| Formula | Symmetry | Case | Theory | γ_surf [J/m2] |
|---|---|---|---|---|
| Bi5La3O12 | Pm | (121) surface | ML-DFT-r2SCAN | 0.51 |
| AuY3 | Pnma | (010) surface | ML-DFT-r2SCAN | 1.11 |
| Bi2Br6F3Rb3 | P-3m1 | (10-10) surface | ML-DFT-r2SCAN | 0.11 |
| Sr7MgMn4Fe4O24 | R3m | (01-12) surface | ML-DFT-r2SCAN | 1.11 |
| Cr3Na3S8Ti | R-3m | (10-17) surface | ML-DFT-r2SCAN | 0.55 |
| Br14Ga2PaTl3 | I222 | (011) surface | ML-r2SCAN+rVV10 | 0.14 |
| β-AlB4Yb | - | (151) surface | ML-DFT-r2SCAN | 2.18 |
| In2SbAs | Pmn21 | (010) surface | ML-DFT-r2SCAN | 0.44 |